Estimates, from a fitted model

Columns: ML-estimated bulk modulus B [GPa]; ML-estimated total thermal conductivity [W/(m K)]
CuClF: 28.4 2.24
HgBi<sub>2</sub>Se<sub>4</sub> (mercury bismuth selenide): 43.3 0.62
Ta<sub>2</sub>Cu<sub>4</sub>O<sub>9</sub> (tantalum copper oxide) [P-3c1]: 120 3.04
Fe<sub>0.7</sub>Pb<sub>0.3</sub>Se (iron lead selenide) [Fm-3m]: 39.7 1.56
Ba0.5Sr0.5CO3: 54 1.25
AlSb3: 45.6 12.2
HLiO<sub>3</sub>Y<sub>2</sub>: 107 3.05
Ni<sub>0.03</sub>Fe<sub>0.97</sub> intermetallic: 156 68